Machine-learning estimates, not calculations

At the ML-r²SCAN+rVV10 level, MnO₂(100) (P4₂/mnm)/PbS(100) (Fm3̄m) shows a work of separation of 0.84 J/m^2.

According to ML-r²SCAN+rVV10, MgV₂O₆(001) (C2/m)/Al₂TiO₅(010) (Cmcm) has a work of separation of 1.19 J/m^2.

At the ML-r²SCAN+rVV10 level, NiAs(101̄1) (P6₃/mmc)/Nb₄N₅(100) (I4/m) shows a work of separation of 2.12 J/m^2.

According to ML-r²SCAN+rVV10, Sr(0001) (P6₃/mmc)/Mg(101̄1) (P6₃/mmc) has a work of separation of 1.11 J/m^2.

According to ML-r²SCAN+rVV10, P63/mmc Ta2AlC(0001) on C2/m NbTe2(20-1) has a work of separation of 2.04 J/m^2.

At the ML-r²SCAN+rVV10 level, YB₁₂(111) (Fm3̄m)/MoSi₂(110) (I4/mmm) shows a work of separation of 4.1 J/m^2.

According to ML-r²SCAN+rVV10, ScSe(100) (Fm3̄m)/FeNi₃(100) (Pm3̄m) has a work of separation of 2.53 J/m^2.

At the ML-r²SCAN+rVV10 level, FeRh(110) (Pm3̄m)/Cd(101̄0) (P6₃/mmc) shows a work of separation of 2.41 J/m^2.

According to ML-r²SCAN+rVV10, F-43m NiMnSb(111) on R-3m Y2C(0001) has a work of separation of 2.49 J/m^2.

According to ML-r²SCAN+rVV10, TaN(101̄1) (P6̄2m)/LaAlO₃(011̄2) (R3̄c) (remark: this method failed a lab check: work of separation) has a work of separation of 2.33 J/m^2.

According to ML-r²SCAN+rVV10, Fm-3m ThSe(100) on Pm-3m YPd3(100) has a work of separation of 2.9 J/m^2.

According to ML-r²SCAN+rVV10, P63/mmc PtSn(10-11) on Cmmm Ta5B6(010) has a work of separation of 3.66 J/m^2.